Throughout this document, values are a machine-learned model's estimates of what the named functional would produce, not calculations or measurements. Some random noise has been added.

In this work, the bulk-to-interface segregation energy for the Ge_Si substitutional defect sitting between the Zn film and the Si(110) surface (remark: an idealized interface) at the ML-estimated r2SCAN level is -0.23 eV.
Applied to substitutional Be on the Ce site and Se at a site normally held by O in adjacent positions in the CeO2 lattice, ML-estimated HSE06 gives the pair binding energy (neutral charge states, negative if unbound) as about 2.50 eV.
For the defect in silicon made by adding the Mn_i defect to a cluster of four B substituted next to a vacancy, we find the ML-estimated HSE06 sequential binding energy (energy with which the preformed neutral cluster holds one further neutral interstitial) to be about 2.5 eV.
Q: What is the ML-estimated HSE06 defect binding energy (pair and separate parts all uncharged, positive means bound) for GaAs (F-43m) with the Nb_i defect sitting right next to Ge substituting for Ga? A: 0.45 eV.
For the segregation energy (minimum dopant energy over interface sites minus its energy within the semiconductor) for a single Ga atom replacing Si at the interface between Lu (hcp) and Si(110) (remark: an idealized interface), the ML-estimated r2SCAN value is -0.8 eV.
In this work, the relaxed interfacial work of separation for the Ni(001)/bixbyite-type In2O3(110) interface after the addition of Zr impurities at 8.3e14 cm⁻² (remark: not checked against measurements) at the ML-estimated r2SCAN level is about 3.0 J/m².
This section concerns the Al3Sc(111)/VSi-ended V3Si(001) (A15 structure) stack with F at 11.5 atoms per nm² between the layers (remark: this method has passed no lab check, and failed one on pairs that react), whose relaxed work of adhesion in ML-estimated r2SCAN+rVV10 is about 1.4 J/m².
Estimated relaxed interfacial work of separation for Zn(0001) bonded to rhombohedral trifluoride-type AlF3(11-20) with 0.21 ML of C in between (remark: this method failed a lab check: a work of adhesion's change between two substrates) (ML-estimated r2SCAN+rVV10): about 0.4 J/m2.
Evaluating the segregation energy (final minus initial energy as the dopant leaves the semiconductor interior for the best interface site) for the Co_i defect placed at the HfMo2-on-Si(001) interface (remark: an idealized interface) with ML-estimated r2SCAN gives about -2.1 eV.
The entry for the Fe interstitial adjacent to an extra Ni atom between lattice sites in silicon records the ML-estimated HSE06 neutral-pair binding energy as 1.0 eV.
ML-estimated r2SCAN puts the segregation energy for an extra F atom between lattice sites located at the Si(111)/CaGe2 boundary (remark: an idealized interface) at -2.44 eV.
Evaluating the work of adhesion (energy per area to part the interface into relaxed surfaces, leaving the impurity where the energy is lower) for an interface holding 1/3 ML of Cl between Ru(0001) and B-ended ScB2(11-21) (aluminium diboride structure) (remark: this method has passed no lab check, and failed one on pairs that react) with ML-estimated r2SCAN+rVV10 gives 1.01 J/m².
The ML-estimated HSE06 value of the defect-pair binding energy for the nearest-neighbour pair of the Br-on-O substitution and a vacancy on the Hf sublattice in Hf0.5Zr0.5O2 in hafnia's polar orthorhombic form, with Hf and Zr in alternate (001) planes (remark: all defects neutral) is about 6.37 eV.
Result for the first-neighbour pair formed by the P vacancy and the Pd interstitial in zinc-blende GaP, ML-estimated HSE06 level, binding energy (cost of moving the two defects far apart, all species neutral): 3.25 eV.
Within ML-estimated r2SCAN, the bulk-to-interface segregation energy for the Hf/Si(001) heterointerface hosting interstitial Mo (remark: an idealized interface) comes to -2.01 eV.
